According to ML-r2SCAN+rVV10, Sc$_4$Mg$_4$Sb$_2$O$_{13}$ (space group P2/c) has a CBM effective mass of 1.12 m₀.
According to ML-DFT (r2SCAN), CsNaTa8Ag6O24 (space group P-3m1) has a CBM effective mass of 0.58 m₀.
At the ML-r2SCAN+rVV10 level, In12GeSi12Se35 (space group Cm) shows a CBM effective mass of 0.45 m₀.
At the ML-r2SCAN+rVV10 level, Nd$_2$PbSi$_2$Se$_8$ (space group Cc) shows a CBM effective mass of 1.37 m₀.
According to ML-r2SCAN+rVV10, SrTeO$_3$·H$_2$O (space group P2$_1$/c) has a CBM effective mass of 1.84 m₀.
At the ML-r2SCAN+rVV10 level, HAsTeO5 (space group P21/c) shows a CBM effective mass of 1.08 m₀.
According to ML-r2SCAN+rVV10, C$_{22}$H$_{40}$N$_2$O$_4$ (space group I4cm) has a CBM effective mass of 7.6 m₀.
According to ML-DFT (r2SCAN), Li$_3$SeF (space group P$\bar{4}$2$_1$m) has a CBM effective mass of 0.43 m₀.
According to ML-DFT (r2SCAN), AlTl3Ag10S6O26 (space group P21) has a CBM effective mass of 1.10 m₀.
According to ML-DFT (r2SCAN), NdLiSiO$_4$ (space group Pbcn) has a CBM effective mass of 1.04 m₀.
According to ML-r2SCAN+rVV10, O$_{10}$H$_7$BrN$_2$ (space group P2$_1$/c) has a CBM effective mass of 2.59 m₀.
According to ML-DFT (r2SCAN), VU$_3$K$_2$TeO$_{14}$ (space group C2) has a CBM effective mass of 26.8 m₀.
According to ML-DFT (r2SCAN), Al$_2$MoO$_8$ (space group P2$_1$/c) has a CBM effective mass of 4.2 m₀.
At the ML-r2SCAN+rVV10 level, H21C15N2O3 (space group P21) shows a CBM effective mass of 11.8 m₀.
At the ML-DFT (r2SCAN) level, Ta$_3$RbCO$_8$F$_4$ (space group Cmc2$_1$) shows a CBM effective mass of 1.56 m₀.
At the ML-DFT (r2SCAN) level, VNb$_3$K$_2$O$_{11}$ (space group P1) shows a CBM effective mass of 2.20 m₀.